Learned estimates of DFT results for known or invented materials.

ML-r2SCAN with HSE06 band edges predicts that a Ho-on-Ca substitution (Ho$_{\mathrm{Ca}}$) in CaZn$_2$As$_2$ [P$\bar{3}$m1] (in the growth that favours it most) (remark: further charges may be stable) has a midgap formation energy of 0.56 eV.
ML-DFT-r2SCAN predicts that ZrSnN$_2$ [R3m] has a m$_e$* of 0.53 m₀.
ML-r2SCAN+rVV10 with HSE06 band edges gives P63/mmc NbSe2(0001) on Cmcm InPO4(011) (remark: this method failed a lab check) an E$_c$ − E$_F$ at the interface of 1.79 eV.
ML-DFT-r2SCAN gives dibarium silicide (Ba$_2$Si) [Fm$\bar{3}$m] (temperature: 300) a direction-averaged phonon thermal conductivity of the isotopically pure crystal at 300 K from the Boltzmann transport equation with r2SCAN of 3.3 W/(m·K).
ML-r2SCAN+rVV10 predicts that the orthorhombic copper monotelluride (001)/tetragonal zinc phosphide (001) interface (remark: this method failed a lab check) has a work per unit area to separate the interface into two free surfaces of 0.46 J/m².
ML-DFT-HSE06 predicts that Sr$_8$InBi$_3$Cl$_2$ [P2$_1$] has an E$_f$ of -1.25 eV atom⁻¹.
ML-DFT-r2SCAN predicts that amorphous TiAlYSiO$_x$ (Ti:Al:Y:Si = 31:24:22:23) (remark: a learned potential made the glass) has a zero-frequency dielectric constant of 13.3.
ML-DFT-r2SCAN predicts that the (111) surface of MnPtZn2 [Fm-3m] has a surface energy per unit area of 1.46 J/m².
ML-DFT-r2SCAN gives YbMgGa2Sb2 [P-6m2] a bulk modulus B$_0$ of 48.4 GPa.
ML-r2SCAN+rVV10 gives W$_2$TeSe$_3$ [P3m1] a m$_h$* of 0.92 m₀.
ML-r2SCAN with HSE06 band edges predicts that Al on Zn's site in ZnGa2SiAs4 [I-42m] (remark: further charges may be stable) has a (+1/0) defect level above the top of the valence band of 1.69 eV.
ML-r2SCAN+U predicts that Ba$_2$LiPuSi$_6$Mo$_6$O$_{27}$ [P1] (at 300 K) has a lattice thermal conductivity without isotope scattering of 2.91 W/(m·K).
ML-DFT-r2SCAN predicts that amorphous Si55Y27Al18 oxide (remark: a learned potential made the glass) has a form. energy of -3.20 eV atom⁻¹.
ML-DFT-r2SCAN gives the crystalline MoMnN$_2$/amorphous hafnium silicate interface (remark: a learned potential made the glass; this method failed a lab check) an effective work function (EWF) of 4.26 eV.
ML-r2SCAN with hybrid band edges gives an amorphous Nd$_{0.6}$Sc$_{0.4}$O$_{1.5}$ gate dielectric on gallium nitride (remark: a learned potential made the glass; this method failed a lab check; 4f levels left out) an electron tunneling barrier of 1.55 eV.
ML-DFT-r2SCAN predicts that the Au$_3$V/amorphous alumina interface (remark: a learned potential made the glass) has an unrelaxed work of adhesion of 0.85 J/m².